To the reader: each result here is what a machine-learned model estimates the named functional would give, not a calculation or measurement. Some random noise has been added.

ML-r2SCAN+rVV10 predicts the relaxed work of separation (impurity left on the energetically preferred surface) for Pd(001) on Al2O3(11-20) (corundum type) with C at 0.33 monolayer coverage where the two meet (remark: this method failed a lab check: a work of adhesion's change between two substrates) to be 0.9 J/m².
The ML-r2SCAN+rVV10 number for the relaxed work of separation (impurity left on the energetically preferred surface) of the Pt(001)-on-rock salt-type KCl(110) interface carrying P at a coverage of 0.94 ML (remark: this method failed a lab check: a work of adhesion's change between two substrates) is 0.5 J/m².
For reference, the ML-r2SCAN+rVV10 interfacial work of separation for the La(111)/fluorite-type CaF2(110) stack with 4.8 O atoms per square nanometre between the layers (remark: this method failed a lab check: a work of adhesion's change between two substrates) is 0.82 J/m².
Here the separation energy per unit area (after relaxation, impurity kept on the side that minimizes the energy) for Sn(100) bonded to α-MoB-type WB(110) with 10.7 H atoms per square nanometre in between (remark: this method has passed no lab check, and failed one on pairs that react) is given by ML-r2SCAN+rVV10 as 0.81 J/m².
We report the ML-r2SCAN+rVV10 impurity-modified work of separation for the interface between Mo(110) and bixbyite-type Y2O3(110) containing 0.42 ML of O (remark: this method failed a lab check: a work of adhesion's change between two substrates) as 1.33 J/m².
The ML-r2SCAN prediction for the work of separation after relaxation of the interface between W(110) and N-ended TaN(11-21) (ε-TaN type) containing 5.0e14 atoms/cm² of Si (remark: not checked against measurements) is 2.9 J/m².
For a film of Tl(0001) on scheelite-type BaWO4(001) with 1.0e15 atoms/cm² of C at the interface (remark: not checked against measurements), ML-r2SCAN gives the relaxed separation work (lower of the values for leaving the impurity on the film or on the substrate) as 0.0 J/m².
Result for the Cu(001)/shcherbinaite-type V2O5(001) stack with a sheet density of 9.0e14 N atoms per cm² between the layers (remark: this method failed a lab check: a work of adhesion's change between two substrates), ML-r2SCAN+rVV10 level, work of separation after relaxation: 0.4 J/m².
What does ML-r2SCAN give for the relaxed film-substrate work of separation of the Cd(0001)-on-TiO2-ended cubic perovskite-type BaTiO3(001) interface carrying a sheet density of 1.2e15 S atoms per cm² (remark: not checked against measurements)? 0.08 J/m².
Our ML-r2SCAN+rVV10 estimate of the impurity-modified work of separation for the V(110)/Mn5Si3-type Ti5Si3(10-10) stack with 6.6 Al atoms per square nanometre between the layers (remark: this method has passed no lab check, and failed one on pairs that react) is about 3.3 J/m².
